{"compound": "SrSnSi₃O₉", "space_group": "P-6c2, no. 188", "method": "ML-r2SCAN meta-GGA", "ε_s": 7.2}
{"compound": "AgZnAuSiS4", "space_group": "I-4", "method": "ML-r²SCAN and r²SCAN+rVV10", "ε_s": 10.8}
{"compound": "PbSn₀.₅Ti₀.₅O₃/Ba₀.₅Pb₀.₅SnO₃ heterojunction on KTa₀.₂₅Nb₀.₇₅O₃(001)", "method": "an ML model of a dielectric-dependent hybrid+SOC", "remark": "this method failed a lab check", "ΔE_v (PbSn₀.₅Ti₀.₅O₃ relative to Ba₀.₅Pb₀.₅SnO₃) [eV]": 0.68}
{"compound": "amorphous SiO₂/HfO₂ with a mixed-oxide dipole layer (50% Lu, 50% Cs, 3.6×10¹⁴ cations/cm²)", "method": "ML-r2SCAN meta-GGA", "remark": "a learned potential made the glass; this method failed a lab check; the HfO2 is largely crystalline", "threshold voltage shift ΔV_th [V]": -1.088}
{"compound": "Tl₆Cu₄₇Ni₅Sn₁₆", "space_group": "Cm, no. 8", "method": "ML-r2SCAN meta-GGA", "ΔH_f [eV per atom]": 0.01}
{"compound": "interface between Cu₃Au(111) and BaO(110)", "method": "ML-r²SCAN+rVV10", "remark": "this method failed a lab check", "interfacial cleavage energy [J/m²]": 1.06}
{"compound": "Ag₂MgSiSe₄", "space_group": "Pmn2₁, no. 31", "method": "ML-HSEsol", "remark": "without LO-TO splitting", "highest optical phonon frequency at Γ [cm^-1]": 430}
{"compound": "YMn₄Ga", "space_group": "F-43m, no. 216", "method": "ML-DFT (PBEsol)", "ΔH_f [eV per atom]": 0.01}
{"compound": "amorphous As36Se24Mg21La19 oxide", "method": "ML-r2SCAN meta-GGA", "remark": "a learned potential made the glass", "predicted energy gap including band tails [eV]": 3.48}
{"compound": "Hf₃Rh₅/β-Ga₂O₃(100)", "method": "ML-r2SCAN meta-GGA", "areal energy density of the interface [J/m²]": -0.96}
{"compound": "P212121 KAs(001) on F-43m LiAlGe(110)", "method": "ML-r²SCAN+rVV10 with HSE06 band edges", "ΔE_v (KAs relative to LiAlGe) [eV]": -0.35}
{"compound": "(010)-oriented ThFe₂AlC surface", "space_group": "Cmcm, no. 63", "method": "ML-r2SCAN meta-GGA", "E_surf [J/m²]": 1.93}
{"compound": "(130)-oriented Zr₄AlC₂ surface", "space_group": "Cmcm, no. 63", "method": "ML-RPBE", "ΔE_O (RPBE) [eV]": -2.83}
{"compound": "amorphous phosphorus calcium oxynitride (Ca/(P+Ca) = 0.13, N/(N+O) = 0.37)", "method": "ML-r²SCAN+rVV10", "remark": "a learned potential made the glass", "energy of formation ΔE_f [eV per atom]": -1.87}
{"compound": "α-PbAlO(BO₃)", "method": "ML-r2SCAN meta-GGA", "effective mass of electrons [m0]": 0.92}
{"compound": "(10-12)-oriented MgIn₄ surface", "space_group": "P-3m1, no. 164", "method": "ML-r²SCAN+rVV10", "electron work function [eV]": 3.95}
{"compound": "amorphous Sn₀.₀₆Ge₀.₉₄", "method": "ML-r²SCAN with HSE06's shift", "remark": "a learned potential made the glass; this method failed a lab check", "predicted band gap energy by the Tauc method [eV]": 0.38}
{"compound": "SrPuO2(SeO3)2", "space_group": "P-1", "method": "ML-r²SCAN+U", "predicted VBM–CBM gap [eV]": 1.76}
{"compound": "Fm-3m Cu(100) on R-3 Y6WO12(10-11)", "method": "ML-r²SCAN+rVV10 with HSE06 band edges", "remark": "this method failed a lab check", "n-type Schottky barrier [eV]": 0.70}
{"compound": "Ni₅YTe₂", "space_group": "P4/nmm, no. 129", "method": "ML-r²SCAN+rVV10", "ΔH_f [eV per atom]": -0.38}
{"compound": "amorphous La₀.₅₂Te₀.₂₅Si₀.₂₃O₁.₇₄", "method": "ML-r²SCAN+rVV10", "remark": "a learned potential made the glass", "modulus of elasticity [GPa]": 62}
{"compound": "V₅Si₃/diamond(111)", "method": "ML-r2SCAN meta-GGA", "areal energy density of the interface [J/m²]": 3.66}
{"compound": "CsIn(HPO₄)₂", "space_group": "P2₁/c, no. 14", "method": "ML-r2SCAN meta-GGA", "bulk modulus [GPa]": 47.6}
{"compound": "Li2Pb3PaSe6", "space_group": "C2/m", "method": "ML-HSE06 hybrid DFT", "predicted VBM–CBM gap [eV]": 1.93}
{"compound": "Sc₂SnTe₄", "space_group": "C2/m, no. 12", "system": "interstitial tellurium, in the growth that favours it most", "method": "ML-r²SCAN+rVV10 with HSE06 band edges", "remark": "further charges may be stable", "formation energy with the Fermi level at midgap [eV]": 1.54}
{"compound": "LiTlS₂", "space_group": "I-42d, no. 122", "system": "sulfur vacancy diffusion, ion charge: -2, path: the easiest", "method": "ML-r²SCAN+rVV10 on a learned potential's paths", "migration energy barrier [eV]": 0.73}
{"compound": "(111)-oriented C15 ScNi₂ surface", "method": "ML-DFT (PBEsol)", "E_surf [J/m²]": 2.15}
{"compound": "1L MoSSe (S side down) in contact with Ir(111)", "method": "ML-r²SCAN+rVV10", "unrelaxed work of separation W_sep [J/m²]": 1.41}
{"compound": "monolayer WSi2N4 on In(001)", "method": "ML-r²SCAN+rVV10", "unrelaxed work of separation W_sep [J/m²]": 0.31}
{"compound": "Cs₂BaW₂O₈", "space_group": "C2/c, no. 15", "method": "ML-r2SCAN meta-GGA", "ε_∞": 2.86}
{"compound": "Y2In3Bi4Te5", "space_group": "P21/m", "method": "ML-r²SCAN+rVV10", "predicted VBM–CBM gap [eV]": 0.00}
{"compound": "Lu₃Se₄ homobilayer", "method": "ML-r²SCAN+rVV10", "remark": "this method failed a lab check", "reversible work of separation per unit interface area [J/m²]": 0.307}